Estimates, from a fitted model

Columns: ML-estimated volume modulus [GPa]; ML-estimated volume per atom [Å^3]; ML-estimated characteristic Debye temperature [K]
Ir₈Pt₄₁ = 282 14.93 246
ClMo₂O₈Pb₂V = 40.4 15.55 255
Co₂KPd₉ (P6/mmm) = 143 15.47 282
Ba₆Fe₃O₂₀Os₃Sb = 139 13.48 370
Na₂O₆SrTi₂ = 100 12.77 492
Ru₀.₇Os₀.₃N₂ = 331 8.95 605
Sm₁.₉₄Bi₀.₀₆Ir₂O₇ = 199 12.36 392
O₂₀Tb₁₃ = 147 15.24 381
LiRh₃ = 180 13.38 398
CoLu = 100 17.85 276
BeLu₂S₄ = 78 21.2 284
N₂Pd (Pa3̄) = 144 9.98 429
Br₂In₂Na₂O₉ = 41.5 14.87 306
Ta2Zr = 143 20.0 182
C₂Cs₂O₆Sr = 34.8 17.37 231
Cs₇P₄ = 16.6 39.0 126
Al₂BaO₇Sm₂ = 157 12.22 528
Br₄Pb = 11.3 36.1 102
B₃GaTe₄ = 31.9 23.4 222
Si₃Yb₅ = 58 24.2 227
Ag₁₆NiRe₂S₂₀Si₂ = 51 20.7 187
Cu4Si2CS3 = 85 15.62 339
Si₀.₉₅Ge₀.₀₅As = 34.1 22.6 285
MoO₈SiTb₂ = 147 12.45 439